Surrogate-model predictions

{"formula": "alpha-alumina", "case": "carbon at the oxygen position paired with interstitial sodium (C_O–Na_i)", "xc": "estimated hybrid DFT (HSE06)", "remark": "shallow levels aren't counted", "transition level above valence band (+3/+1) [eV]": 2.48}
{"formula": "indium oxide", "sg": "Ia-3", "case": "interstitial bismuth diffusion, bixbyite, triply positive", "xc": "ML-predicted DFT (r2SCAN)", "migration barrier [eV]": 1.57}
{"formula": "InGaZnO4", "sg": "P2/m", "case": "Cd on Zn's site next to Hf on In's site, an ordered alloy", "xc": "ML-predicted hybrid DFT (HSE06)", "binding energy (positive if they attract) (between neutral defects) [eV]": 0.13}
{"formula": "monoclinic ZrO2", "sg": "P21/c", "case": "C on O's site next to interstitial O", "xc": "ML-estimated hybrid DFT (HSE06)", "binding energy (positive if they attract) (between neutral defects) [eV]": 3.89}
{"formula": "4H-silicon carbide", "case": "copper at the carbon position paired with interstitial vanadium", "xc": "estimated hybrid DFT (HSE06)", "remark": "shallow levels aren't counted", "transition level above valence band (0/-1) [eV]": 2.25}
{"formula": "disilicon dinitride oxide", "sg": "Cmc21", "case": "interstitial germanium diffusion, orthorhombic, net charge +4", "xc": "ML-estimated DFT (r2SCAN)", "migration barrier [eV]": 1.2}
{"formula": "zinc oxide", "case": "interstitial potassium paired with interstitial nitrogen (K_i–N_i)", "xc": "surrogate hybrid DFT (HSE06)", "binding energy (positive if they attract) (K_i(+1) + N_i(0) → K_i–N_i(+1)) [eV]": 0.36}
{"formula": "gallium nitride", "case": "missing nitrogen atom paired with interstitial vanadium", "xc": "ML-estimated hybrid DFT (HSE06)", "binding energy (positive if they attract) (Fermi level at the conduction band's bottom) [eV]": 2.62}
{"formula": "β-Ga2O3", "sg": "C2/m", "case": "Li on Ga's site next to interstitial Ga", "xc": "estimated hybrid DFT (HSE06)", "remark": "shallow levels aren't counted", "transition level below conduction band (+3/+2) [eV]": 3.91}
{"formula": "cubic Y2O3", "sg": "Ia-3", "case": "Mg on Y's site next to interstitial Ni", "xc": "ML-hybrid DFT (HSE06)", "remark": "shallow levels aren't counted", "transition level above valence band (0/-1) [eV]": 3.55}
{"formula": "zinc-blende Si0.5Ge0.5", "case": "silver at the germanium position paired with interstitial beryllium (Ag_Ge–Be_i), an ordered alloy", "xc": "ML-hybrid DFT (HSE06)", "remark": "shallow levels aren't counted", "transition level above valence band (0/-1) [eV]": 0.74}
{"formula": "cubic boron arsenide", "sg": "F-43m", "case": "strontium at the boron position paired with tantalum at the boron position (SrB–TaB)", "xc": "ML-estimated hybrid DFT (HSE06)", "remark": "shallow levels aren't counted", "transition level above valence band (+2/+1) [eV]": 0.24}
{"formula": "monoclinic HfO2", "sg": "P21/c", "case": "C on O's site next to interstitial vanadium (V, which isn't a vacancy)", "xc": "estimated hybrid DFT (HSE06)", "remark": "shallow levels aren't counted", "transition level above valence band (0/-1) [eV]": 3.88}
{"formula": "silicon", "case": "interstitial oxygen paired with interstitial vanadium", "xc": "ML-hybrid DFT (HSE06)", "binding energy (positive if they attract) (O_i(0) + vanadium_i(0) → O_i–vanadium_i(0)) [eV]": 0.66}
{"formula": "ZrSiO4", "sg": "I41/amd", "case": "In on Si's site next to a vacancy of O", "xc": "ML-estimated hybrid DFT (HSE06)", "remark": "shallow levels aren't counted", "transition level above valence band (+1/-1) [eV]": 3.64}
{"formula": "2H-molybdenum disulfide", "case": "tin at the molybdenum position paired with interstitial potassium (Sn_Mo–K_i)", "xc": "ML-predicted hybrid DFT (HSE06)", "binding energy (positive if they attract) (Sn_Mo(-1) + K_i(+1) → Sn_Mo–K_i(0)) [eV]": 0.51}
{"formula": "β-silicon nitride", "case": "germanium at the silicon position paired with sulfur at the nitrogen position (GeSi–SN)", "xc": "estimated hybrid DFT (HSE06)", "binding energy (positive if they attract) (Ge_Si(0) + S_N(-1) → Ge_Si–S_N(-1)) [eV]": 2.02}
{"formula": "cubic scandium oxide", "case": "carbon at the oxygen position paired with interstitial nickel (C_O–Ni_i)", "xc": "ML-estimated hybrid DFT (HSE06)", "remark": "shallow levels aren't counted", "transition level above valence band (0/-1) [eV]": 3.42}
{"formula": "rutile SnO2", "sg": "P42/mnm", "case": "pair made of substitutional Re on the Sn site and substitutional Si on the Sn site", "xc": "surrogate hybrid DFT (HSE06)", "binding energy (positive if they attract) (Re_Sn(+3) + Si_Sn(0) → Re_Sn–Si_Sn(+3)) [eV]": 0.48}
{"formula": "gallium arsenide", "case": "magnesium at the gallium position paired with scandium at the gallium position (MgGa–ScGa)", "xc": "surrogate hybrid DFT (HSE06)", "binding energy (positive if they attract) (between neutral defects) [eV]": 0}
{"formula": "2H-tungsten disulfide", "sg": "P63/mmc", "case": "tantalum at the tungsten position paired with yttrium at the tungsten position (TaW–YW)", "xc": "ML-predicted hybrid DFT (HSE06)", "remark": "shallow levels aren't counted", "transition level above valence band (-2/-3) [eV]": 1.17}
{"formula": "aluminum nitride", "case": "carbon at the aluminum position paired with silicon at the aluminum position (CAl–SiAl)", "xc": "ML-predicted hybrid DFT (HSE06)", "binding energy (positive if they attract) (C_Al(-2) + Si_Al(+1) → C_Al–Si_Al(-1)) [eV]": 1.6}
{"formula": "quartz (silica)", "sg": "P3221", "case": "carbon at the silicon position paired with interstitial chromium (C_Si–Cr_i)", "xc": "ML-estimated hybrid DFT (HSE06)", "binding energy (positive if they attract) (Fermi level at the valence band's top) [eV]": 0.62}
{"formula": "cadmium telluride", "case": "carbon at the cadmium position paired with calcium at the cadmium position (CCd–CaCd)", "xc": "surrogate hybrid DFT (HSE06)", "remark": "shallow levels aren't counted", "transition level below conduction band (+2/0) [eV]": 0.62}
{"formula": "gallium phosphide", "case": "fluorine at the phosphorus position paired with interstitial oxygen (F_P–O_i)", "xc": "ML-predicted hybrid DFT (HSE06)", "binding energy (positive if they attract) (F_P(0) + O_i(0) → F_P–O_i(0)) [eV]": 1.04}
{"formula": "anatase TiO2", "sg": "I41/amd", "case": "B on Ti's site next to interstitial Na", "xc": "ML-estimated hybrid DFT (HSE06)", "binding energy (positive if they attract) (B_Ti(0) + Na_i(+1) → B_Ti–Na_i(+1)) [eV]": 0.6}
{"formula": "h-boron nitride", "case": "rhenium at the boron position paired with silicon at the nitrogen position (ReB–SiN)", "xc": "ML-estimated hybrid DFT (HSE06)", "binding energy (positive if they attract) (Fermi level at the valence band's top) [eV]": 0.03}
{"formula": "ceria (CeO2)", "case": "barium at the cerium position paired with zinc at the cerium position (BaCe–ZnCe)", "xc": "ML-estimated hybrid DFT (HSE06)", "binding energy (positive if they attract) (between neutral defects) [eV]": 1.4}
{"formula": "HfZrO4", "sg": "Pc", "case": "O on Hf's site next to a vacancy of Zr, an ordered alloy", "xc": "ML-predicted hybrid DFT (HSE06)", "binding energy (positive if they attract) (between neutral defects) [eV]": 1.22}
{"formula": "zinc-blende InP", "sg": "F-43m", "case": "interstitial Li next to interstitial Na", "xc": "ML-hybrid DFT (HSE06)", "binding energy (positive if they attract) (Li_i(+1) + Na_i(+1) → Li_i–Na_i(+2)) [eV]": -0.27}
{"formula": "aluminum arsenide", "case": "nitrogen at the arsenic position paired with interstitial chromium (N_As–Cr_i)", "xc": "estimated hybrid DFT (HSE06)", "binding energy (positive if they attract) (Fermi level at the valence band's top) [eV]": 0.19}
{"formula": "wurtzite BeO", "sg": "P63mc", "case": "Fe on Be's site next to interstitial Na", "xc": "surrogate hybrid DFT (HSE06)", "remark": "shallow levels aren't counted", "transition level above valence band (+2/+1) [eV]": 2.57}